Predictions of a model fitted to DFT

With ML-r2SCAN with HSE06 band edges, we obtain for a MgAg/AlGaSb$_2$(110) stack (remark: this method failed a lab check) an electron barrier height of 0.4 eV.
Calculations on a Ni$_3$B/β-Ga$_2$O$_3$(-201) stack with ML-r2SCAN with HSE06 band edges (remark: this method failed a lab check) yield an electron barrier height of 0.3 eV.
With ML-r2SCAN with HSE06 band edges, we obtain for a Ba/InGaP$_2$(001) stack (remark: this method failed a lab check) an electron barrier height of 0.7 eV.
With ML-r2SCAN with HSE06 band edges, we obtain for a Rh$_2$P/AlGaN$_2$(0001) stack (remark: this method failed a lab check) an electron barrier height of 1.7 eV.